La3OGa3Ge2 [P-62m] was studied in ML-r²SCAN, where its R at the reflectance dip equals 52 %.
monoclinic LiErPO₄F [C2/m, monoclinic] was studied in ML-r²SCAN, where its stiffness matrix element C13 equals 78 GPa.